Estimates from a network trained on simulations for possibly hypothetical materials (not simulated directly)

CsF(110) [Fm-3m]/SnO(001) [P4/nmm] heterostructure by ML-r2SCAN+rVV10 with HSE06 band edges -> ΔE_v (CsF relative to SnO) -2.88 eV
InAlAs (In content 43.75%)/Hg0.4375Zn0.5625S0.4375Se0.4375Te0.125, strained to In0.375Ga0.625As (001) by ML-HSE06+SOC (remark: this method failed a lab check) -> ΔE_v (In0.4375Al0.5625As relative to Hg0.4375Zn0.5625S0.4375Se0.4375Te0.125) 0.25 eV
BiAsS3 [P21/m], Bi and As on each other's sites, charge: 0 by ML-r2SCAN+rVV10 -> defect formation energy E_form of a closely spaced antisite pair 0.05 eV
GaSb (gallium(III) antimonide) [P63mc], Mg atom occupying a Ga lattice site (Mg(Ga)) by ML-HSE06 (remark: further charges may be stable) -> acceptor level (0/-) above E_v 0.02 eV
amorphous SiO2/HfO2 with an oxide layer of 75% Ho and 25% Sc by ML-r2SCAN (remark: a learned potential made the glass; this method failed a lab check; the HfO2 is largely crystalline) -> ΔVt -0.303 V
single-layer MoS2 contacted by Mo(111) by ML-r2SCAN+rVV10 with HSE06 band edges (remark: this method failed a lab check) -> electron Schottky barrier 0.72 eV
LiCr4N5 [C2/m] by ML-r2SCAN -> unscreened plasma frequency ω_p from the r²SCAN functional 1.76 eV
Ba3In3Te5As3 [I222] by ML-r2SCAN+rVV10 -> shear modulus of elasticity 17.1 GPa
melt-quenched amorphous Si26.1Sc9.7O59.1N5.1 by ML-r2SCAN with HSE06's shift (remark: a learned potential made the glass; this method failed a lab check) -> predicted Tauc optical gap 5.58 eV
Sr3Zn7Ga4Ru3W [C2/m] by ML-r2SCAN -> predicted bandgap energy 0.00 eV
Sr3Mn3VO10 [Ima2] by ML-r2SCAN+U -> predicted bandgap energy 0.22 eV
ScReB4 [Pbam], (021) facet by ML-r2SCAN -> work function 4.42 eV
melt-quenched amorphous Si-Ta-Zr-Na-O (cation ratio Si:Ta:Zr:Na = 53:20:14:13) by ML-r2SCAN with HSE06's shift (remark: a learned potential made the glass; this method failed a lab check) -> predicted Tauc optical gap 5.36 eV
melt-quenched amorphous Sc-Si-Ta-O (cation ratio Sc:Si:Ta = 51:45:4) by an ML model of a learned potential -> density 3.26 g/cc
FeAs2(001) [Pnnm]/Sr2Sn(001) [Pnma] heterostructure by ML-r2SCAN+rVV10 with HSE06 band edges -> ΔE_v (FeAs2 relative to Sr2Sn) -0.55 eV
AcTa14BiO38 [P-6c2] by ML-r2SCAN (remark: without LO-TO splitting) -> highest optical phonon frequency at Γ 971 cm⁻¹
Sc6Ni3GeS20 [C2/m], (001) surface by ML-r2SCAN+rVV10 -> surface energy 0.21 J/m2
LiBTe2 [I-42d] by ML-DD-r2SCANH with spin-orbit coupling -> predicted bandgap energy 2.11 eV
SiO2 (silicon(IV) oxide) [P3121], (10-11) facet by ML-r2SCAN -> ionization potential (IP) 8.26 eV
Ba(BCl4)Cl [Pmn21] by ML-r2SCAN+rVV10 -> formation energy from the elements -1.96 eV per atom
HfRu deposited on amorphous ZrO2 by ML-r2SCAN (remark: a learned potential made the glass; this method failed a lab check) -> WF_eff 3.84 eV
melt-quenched amorphous silicon-antimony-tellurium-selenium (9 at.% Si, 43 at.% Sb, 33 at.% Te and 15 at.% Se) by ML-r2SCAN (remark: a learned potential made the glass) -> static k value 29.4
Cs2FePtH6 [R-3m], (0001) surface by ML-r2SCAN -> ionization potential (IP) 2.11 eV
PbSc2Te3Se [R3m], (01-18) facet by ML-r2SCAN+rVV10 -> surface energy 0.49 J/m2